Output of a DFT surrogate for known or invented materials (not simulated directly):

[ML-r2SCAN meta-GGA] Ge2C (Pbcn, #60), (111) surface plane: electron work function = 4.62 eV